1. a-Te40La26Se18Bi16: ML-r2SCAN+rVV10 (remark: a learned potential made the glass) E-modulus 32.9 GPa
2. a-HfO2–Ta2O5–BaO (61.1 mol% HfO2, 27.4 mol% Ta2O5, 11.5 mol% BaO): ML-r2SCAN+rVV10 (remark: a learned potential made the glass) E-modulus 109 GPa
3. a-As40S35Se25: ML-r2SCAN+rVV10 (remark: a learned potential made the glass) E-modulus 14.6 GPa
4. Y62Co27Ni11 amorphous alloy: ML-r2SCAN meta-GGA (remark: a learned potential made the glass; the modulus is about 15% above a fully relaxed glass's) E-modulus 44.6 GPa
5. a-Te43S29Sb28: ML-r2SCAN+rVV10 (remark: a learned potential made the glass) E-modulus 20.7 GPa
6. amorphous Zn58Si33W9 oxide: ML-r2SCAN+rVV10 (remark: a learned potential made the glass) E-modulus 73 GPa
7. amorphous Sb38Ge6Se56: ML-r2SCAN+rVV10 (remark: a learned potential made the glass) E-modulus 19.4 GPa
8. amorphous Ba63H18N19 at 2.542 g/cm³: ML-r2SCAN+rVV10 (remark: a learned potential made the glass) E-modulus 38.8 GPa
9. amorphous Si50Al28Mg22 oxide: ML-r2SCAN+rVV10 (remark: a learned potential made the glass) E-modulus 92 GPa
10. a-Al2O3–ZrO2–Ga2O3 (43.4 mol% Al2O3, 45 mol% ZrO2, 11.6 mol% Ga2O3): ML-r2SCAN+rVV10 (remark: a learned potential made the glass) E-modulus 142 GPa
11. a-Se63S37: ML-r2SCAN+rVV10 (remark: a learned potential made the glass) E-modulus 10.6 GPa
12. a-Si0.82Zr0.18O0.92N0.72: ML-r2SCAN+rVV10 (remark: a learned potential made the glass) E-modulus 139 GPa
13. Ir87P8Zr5 amorphous alloy: ML-r2SCAN meta-GGA (remark: a learned potential made the glass; the modulus is about 15% above a fully relaxed glass's) E-modulus 174 GPa
14. Fe77B15Si8 amorphous alloy: ML-r2SCAN meta-GGA (remark: a learned potential made the glass; the modulus is about 15% above a fully relaxed glass's) E-modulus 168 GPa
15. a-P2O5–B2O3–SiO2 (34.7 mol% P2O5, 34.7 mol% B2O3, 30.5 mol% SiO2): ML-r2SCAN+rVV10 (remark: a learned potential made the glass) E-modulus 48.1 GPa
16. a-Ge0.37Al0.35Pb0.28O1.03N0.34: ML-r2SCAN+rVV10 (remark: a learned potential made the glass) E-modulus 78 GPa
17. amorphous Nb72Al28 oxide: ML-r2SCAN+rVV10 (remark: a learned potential made the glass) E-modulus 77 GPa
18. a-Bi2O3–Ta2O5–SiO2–GeO2 (35.6 mol% Bi2O3, 33.9 mol% Ta2O5, 22 mol% SiO2, 8.5 mol% GeO2): ML-r2SCAN+rVV10 (remark: a learned potential made the glass) E-modulus 66 GPa
19. a-SnO2–ZnO–In2O3–Al2O3 (53.9 mol% SnO2, 26.3 mol% ZnO, 9.6 mol% In2O3, 10.2 mol% Al2O3): ML-r2SCAN+rVV10 (remark: a learned potential made the glass) E-modulus 123 GPa
20. amorphous In38Ba37Zn18Si7 oxide: ML-r2SCAN+rVV10 (remark: a learned potential made the glass) E-modulus 60 GPa
21. amorphous As32Ge39Se29: ML-r2SCAN+rVV10 (remark: a learned potential made the glass) E-modulus 36.0 GPa
22. a-Hf0.5La0.28Ba0.17Al0.05O1.34N0.22: ML-r2SCAN+rVV10 (remark: a learned potential made the glass) E-modulus 91 GPa
23. a-HfO2–MgO–SiO2–Al2O3 (74.2 mol% HfO2, 12.4 mol% MgO, 10.3 mol% SiO2, 3.1 mol% Al2O3): ML-r2SCAN+rVV10 (remark: a learned potential made the glass) E-modulus 141 GPa
24. a-HfO2-La2O3-SiO2 (molar ratio 90.4:6.4:3.2): ML-r2SCAN+rVV10 (remark: a learned potential made the glass) E-modulus 135 GPa